# ML estimates for materials that may not exist (not calculations)

With ML-r2SCAN+rVV10 with HSE06 band edges, we obtain for a cubic TiN(100) contact to orthorhombic Sr3P4(010) (remark: this method failed a lab check) a p-type barrier height of 1.03 eV.